Machine-learning estimates for real and hypothetical materials

When Ce2S3F2 (R3m) is calculated with ML-r²SCAN, the predicted band gap is 0.67 eV.
We ran ML-r2SCAN with HSE06 band edges on Sr on BAs(001) (remark: this method failed a lab check) and found that its electron barrier is 1.33 eV.
When Ta3Nb6Pt (P21/m) is calculated with ML-r²SCAN, the plasma frequency is 3.65 eV.
We ran ML-r2SCAN with HSE06 band edges on Mg incorporated on the Al sublattice in LaAlO3 (Cmcm) (remark: further charges may be stable) and found that its transition level above valence band (0/-1) is 1.25 eV.
We ran ML-r2SCAN+rVV10 on the Pd(110)–1L SnO interface and found that its unrelaxed work of separation is 2.58 J/m².
We ran ML-HSE06 on Sc2IF5 (P4/mmm) and found that its predicted band gap is 3.54 eV.
When NaScZr4Co4Bi4Te2 (P3m1) is calculated with ML-r2SCANh, the formation energy is -0.65 eV/atom.
We ran ML-r²SCAN on W2VN3 (C2/m) and found that its shear modulus is 201 GPa.
We ran ML-r²SCAN on Ti2RuPt5 (Pbam) and found that its shear modulus is 128 GPa.
We ran ML-r²SCAN on the (221) Sn6AlGe surface (Pm-3) and found that its surface energy is 0.64 J/m2.
When BaO2(001) with a LaCu2(0001) overlayer is calculated with ML-r2SCAN+rVV10 (remark: this method failed a lab check), the work of separation is 5.29 J/m².
We ran ML-r2SCAN+rVV10 with HSE06 band edges on an InGaP2(100) [zincblende (110)]/Th3N4(0001) stack and found that its valence offset (film less substrate) is 0.41 eV.
When a CdTi/a-HfO2 gate stack is calculated with ML-r²SCAN (remark: a learned potential made the glass; this method failed a lab check), the effective work function is 3.56 eV.
We ran ML-r2SCAN+rVV10 on Rb2SnBr3Cl (Immm) and found that its electron effective mass is 0.267 m_e.
When bilayer LiSbO2 is calculated with ML-r2SCAN+rVV10 (remark: this method failed a lab check), the work of separation is 0.275 J/m².
When melt-quenched amorphous B0.46Ge0.3Si0.24O0.71N0.71 is calculated with ML-r2SCAN+rVV10 (remark: a learned potential made the glass), the Young's modulus is 95 GPa.
When the YNi–SiGe(110) interface is calculated with ML-r2SCAN with HSE06 band edges (remark: this method failed a lab check), the electron barrier is 0.60 eV.
We ran an ML model of a dielectric-dependent hybrid + spin-orbit coupling on the interface of β-Ga1.25Al0.75O3 with β-In0.5Al1.5O3, strained to β-Al0.25Ga1.75O3 (−201) (remark: this method failed a lab check) and found that its electron barrier from the first layer into the second is 0.37 eV.
When a single germanium impurity atom in Ru (P6_3/mmc) is calculated with ML-r²SCAN, the heat of solution from its element is 0.22 eV.
We ran ML-HSE06 on a Zn-site vacancy in ZnScON (Pmc2_1) (remark: further charges may be stable) and found that its transition level above valence band (0/-1) is 1.06 eV.
We ran ML-HSE06 on O vacancy in Ho2OS2 (P21/c) (remark: further charges may be stable; 4f levels left out) and found that its transition level above valence band (+1/0) is 2.60 eV.
When the interface of Ga0.5In0.5As with In0.25Ga0.75As0.625Sb0.375, strained to In0.375Ga0.625As (001) is calculated with ML-HSE06 + spin-orbit coupling (remark: this method failed a lab check), the hole barrier from the first layer into the second is -0.42 eV.
We ran ML-r²SCAN on Pt in an hcp Co matrix (T = 750 K) and found that its free energy of segregation to grain boundaries is -0.24 eV.
When K3MnN3 (C2/m) is calculated with ML-r²SCAN, the static dielectric constant is 9.9.
When CaZrO3/Sr0.5Ca0.5TiO3 on SrTiO3(001) is calculated with an ML model of a dielectric-dependent hybrid + spin-orbit coupling (remark: this method failed a lab check), the hole barrier from the first layer into the second is -0.62 eV.
When Y2CoSe4 (Fd-3m) is calculated with ML-r2SCAN+rVV10, the bulk modulus is 61 GPa.
We ran ML-r2SCAN+U on YbIn3Co6O16 (P-1) (remark: without LO-TO splitting) and found that its highest zone-center phonon is 703 cm-1.
When I on O's site in GaO (I4/mmm) is calculated with ML-HSE06 (remark: further charges may be stable), the transition level above valence band (+1/0) is 2.60 eV.
We ran ML-r²SCAN on Al2Ga2GeS4 (P-1) and found that its mean lattice thermal conductivity with one isotope of each element at 300 K by the Boltzmann equation in r2SCAN is 9.4 W/(m K).
We ran ML-r2SCAN+rVV10 on a learned potential's paths on Al migration by the interstitial mechanism in CuInAlTe4 (P-1) (charge: 1, path: the easiest) and found that its migration barrier is 0.61 eV.
We ran ML-r²SCAN on Y3CdCu2SbHO10 (Pnma) and found that its electron effective mass is 5.4 m_e.
We ran ML-r2SCAN+rVV10 on Fe2P-structured Pd2Si(11−21) covered by Ga(010) (remark: this method failed a lab check) and found that its work of separation is 2.38 J/m².